Crystal  Space group  Case  Method  Remark  Result
Ce(001) on polar orthorhombic hafnia-structured HfO2(210)  -  -  ML-r²SCAN+rVV10  this method failed a lab check  W_sep 1.81 J m⁻²
Ca2GeSe4  Pnma  native Se interstitial (Se_i), growth conditions giving the lowest defect formation energy  ML-r²SCAN+rVV10 with HSE06 band edges  further charges may be stable  ΔHf (EF = E_VBM + Eg/2) 0.97 eV
a-Zr0.51Ti0.49O1.797N0.135  -  -  ML-r²SCAN+rVV10  a learned potential made the glass  Young's modulus E 137 GPa
Al3Sc(111) on La2SiO5(−101)  -  -  ML-r²SCAN+rVV10 with HSE06 band edges  -  n-type Schottky barrier height 2.14 eV
CCdO3  R-3c  O vacancy migration, ion charge: -2, path: the easiest  ML-HSE06 on a learned potential's paths  -  migration barrier 0.87 eV
amorphous Si0.87La0.07Mg0.06O1.905  -  -  ML-r²SCAN+rVV10  a learned potential made the glass  density 2.59 g/cm^3
GaAs/AlGaAs (Al fraction 0.6875) heterojunction, pseudomorphic on Al0.5Ga0.5As(001)  -  -  ML-HSE06 + SOC  this method failed a lab check  barrier height for electrons going from GaAs to Al0.6875Ga0.3125As 0.27 eV
CaCO3(10-14) deposited on La2GeI2(0001), fit 2  -  -  ML-r²SCAN+rVV10  this method failed a lab check  W_sep 0.22 J m⁻²
HgCdS (Hg fraction 0.1875)/ZnSTe (Te fraction 0.75) heterojunction, pseudomorphic on InP(110)  -  -  ML-HSE06 + SOC  this method failed a lab check  barrier height for electrons going from Hg0.1875Cd0.8125S to ZnS0.25Te0.75 1.16 eV
ordered SrPd2As0.5P1.5  P-4m2  -  ML-DFT (r2SCAN)  -  estimated electronic band gap 0.00 eV
Mg(0001) deposited on V3B4(001), fit 3  -  -  ML-r²SCAN+rVV10  this method failed a lab check  W_sep 2.59 J m⁻²
NdSe(100) contact to CuInTe2(110), fit 3  -  -  ML-r²SCAN+rVV10 with HSE06 band edges  this method failed a lab check; 4f levels left out  n-type Schottky barrier height 0.32 eV
As2Si4V3 (11-1) surface  C2/c  -  ML-r²SCAN+rVV10  -  work function 4.69 eV
Pca21 Bi2MoO6(110) on P-421m BaTe3(100)  -  -  ML-r²SCAN+rVV10 with HSE06 band edges  -  barrier height for holes going from Bi2MoO6 to BaTe3 -2.02 eV
CaCl6Li2Mg  P-1  -  ML-hybrid DFT (HSE06)  -  estimated electronic band gap 7.00 eV
a-Ge26Si21Se53 (at.%)  -  -  ML-r²SCAN+D3  a learned potential made the glass  form. energy -0.19 eV/atom